Estimated by a model fitted to DFT

[ML-predicted HSE06] m-HfO₂, Ba_Hf-Cu_Hf complex: binding energy (positive if they attract) (Ba_Hf(-1) + Cu_Hf(-1) → Ba_Hf–Cu_Hf(-2)) = 1.69 eV
[ML-estimated HSE06] cubic CaF₂, Si_Ca-V_Ca complex: binding energy (positive if they attract) (Si_Ca(0) + v_Ca(-2) → Si_Ca–v_Ca(-2)) = 0.47 eV